Surrogate-model predictions

Formula; Symmetry; Case; Functional; Remark; Result
wurtzite ZnO; P63mc; Cr_i interstitial paired with an extra, interstitial Fe atom; surrogate HSE06; shallow levels aren't counted; transition level below conduction band (+2/+1) 0.69 eV
rutile GeO2; -; extra Na atom between lattice sites next to the Y-on-Ge substitution; ML-predicted HSE06; shallow levels aren't counted; transition level below conduction band (+1/0) 3.39 eV